Values estimated by a neural network for possibly hypothetical materials

ML-r²SCAN+rVV10 predicts that monoclinic In<sub>2</sub>Se<sub>5</sub> (space group #12) has a pressure derivative of the band gap of -26 meV/GPa.
ML-r2SCAN gives tetragonal Sc<sub>2</sub>Si<sub>2</sub>O<sub>5</sub>Se<sub>2</sub> (space group #139) a predicted hydrostatic deformation potential of the gap (dE_g/dlnV) of -0.10 eV.